Estimated by a model fitted to DFT

ML-estimated HSE06 run on 4H-SiC (space group P63mc), O_Si substitution beside Al replacing a C atom (remark: shallow levels aren't counted) finished: 0/-1 thermodynamic level (from VBM) = 2.02 eV
ML-estimated HSE06 run on C (space group Fd-3m), complex of phosphorus in place of one carbon atom and interstitial beryllium (remark: shallow levels aren't counted) finished: +2/+1 ionization level above the VBM = 1.99 eV
surrogate HSE06 run on sapphire (Al2O3), Sn on Al's site next to a vacancy of Al finished: binding energy in the neutral charge state = 5.61 eV
ML-estimated HSE06 run on zinc-blende GaAs, complex of the Cr interstitial and the Zn-on-Ga substitution at nearest-neighbour separation finished: binding energy in the neutral charge state = 1.53 eV
ML-estimated HSE06 run on monoclinic HfO2 (space group P21/c), In_Hf substitution next to a Na atom at an interstitial site (remark: shallow levels aren't counted) finished: position of the 0/-2 level above the VBM = 5.57 eV
ML-estimated HSE06 run on alpha-quartz GeO2 (space group P3121), Mo on Ge's site next to Y on Ge's site finished: energy lowering upon pairing, Mo_Ge(+1) + Y_Ge(-1) → Mo_Ge–Y_Ge(0) = 1.15 eV
surrogate HSE06 run on zinc-blende InP (space group F-43m), interstitial P atom immediately neighbouring a single As atom replacing P (remark: shallow levels aren't counted) finished: energy of the 0/-1 transition above the valence band top = 1.2 eV
surrogate r2SCAN run on tetragonal ZrO2, Sb interstitial in charge state +1 finished: activation energy for migration = 1.35 eV